Output of a DFT surrogate for known or invented materials (not simulated directly)

film of largely disordered BePt on a-SiO₂ | ML-DFT-r2SCAN (remark: a learned potential made the glass; this method failed a lab check) | effective work function: 4.45 eV
largely disordered Tc3Pb on amorphous ZrO2 with 2 O/nm² between them | ML-DFT-r2SCAN (remark: a learned potential made the glass; this method failed a lab check) | effective work function: 4.48 eV
film of HfPd on a-SiO₂ | ML-DFT-r2SCAN (remark: a learned potential made the glass; this method failed a lab check) | effective work function: 3.97 eV
largely disordered AlCd on amorphous Al2O3 | ML-DFT-r2SCAN (remark: a learned potential made the glass; this method failed a lab check) | effective work function: 3.66 eV
film of Al₃Mg on a-HfSiO₄ | ML-DFT-r2SCAN (remark: a learned potential made the glass; this method failed a lab check) | effective work function: 3.74 eV
film of Sr₃Y on a-Al₂O₃ | ML-DFT-r2SCAN (remark: a learned potential made the glass; this method failed a lab check) | effective work function: 3.27 eV
largely disordered BaW on amorphous HfSiO4 | ML-DFT-r2SCAN (remark: a learned potential made the glass; this method failed a lab check) | effective work function: 3.53 eV
film of Mo₃Rh on a-Al₂O₃ | ML-DFT-r2SCAN (remark: a learned potential made the glass; this method failed a lab check) | effective work function: 4.17 eV
Pt3Os on amorphous HfSiO4 | ML-DFT-r2SCAN (remark: a learned potential made the glass; this method failed a lab check) | effective work function: 5.27 eV
film of Cd₃Mo on a-ZrO₂ | ML-DFT-r2SCAN (remark: a learned potential made the glass; this method failed a lab check) | effective work function: 3.91 eV
film of crystalline Nb₃AlN₄ on a-HfO₂ | ML-DFT-r2SCAN (remark: a learned potential made the glass; this method failed a lab check) | effective work function: 4.03 eV
film of Sb₃Si on a-HfSiO₄, with 2 O/nm² at the interface | ML-DFT-r2SCAN (remark: a learned potential made the glass; this method failed a lab check) | effective work function: 4.71 eV
film of crystalline Ti₃ScCu₄ on a-Al₂O₃ | ML-DFT-r2SCAN (remark: a learned potential made the glass; this method failed a lab check) | effective work function: 3.71 eV
film of crystalline Hf₃TaC₄ on a-SiO₂ | ML-DFT-r2SCAN (remark: a learned potential made the glass; this method failed a lab check) | effective work function: 3.96 eV
film of CrHf on a-Al₂O₃ | ML-DFT-r2SCAN (remark: a learned potential made the glass; this method failed a lab check) | effective work function: 3.62 eV
Ni3Cr on amorphous HfO2 with 7 O/nm² between them | ML-DFT-r2SCAN (remark: a learned potential made the glass; this method failed a lab check) | effective work function: 5.18 eV
film of crystalline RuMo on a-HfSiO₄, with 4.5 O/nm² at the interface | ML-DFT-r2SCAN (remark: a learned potential made the glass; this method failed a lab check) | effective work function: 4.88 eV
film of CuBi on a-ZrO₂ | ML-DFT-r2SCAN (remark: a learned potential made the glass; this method failed a lab check) | effective work function: 4.36 eV
film of AlOs on a-Al₂O₃, with 2 O/nm² at the interface | ML-DFT-r2SCAN (remark: a learned potential made the glass; this method failed a lab check) | effective work function: 4.23 eV
film of Ba₃Ni on a-ZrO₂ | ML-DFT-r2SCAN (remark: a learned potential made the glass; this method failed a lab check) | effective work function: 3.53 eV
film of crystalline MoZrC₂ on a-Al₂O₃, with 2 O/nm² at the interface | ML-DFT-r2SCAN (remark: a learned potential made the glass; this method failed a lab check) | effective work function: 3.82 eV
film of largely disordered Al₃Y on a-HfO₂, with 2 O/nm² at the interface | ML-DFT-r2SCAN (remark: a learned potential made the glass; this method failed a lab check) | effective work function: 3.50 eV
Ta3Lu on amorphous HfSiO4 | ML-DFT-r2SCAN (remark: a learned potential made the glass; this method failed a lab check) | effective work function: 3.81 eV
film of Mo₃Ca on a-HfSiO₄ | ML-DFT-r2SCAN (remark: a learned potential made the glass; this method failed a lab check) | effective work function: 3.66 eV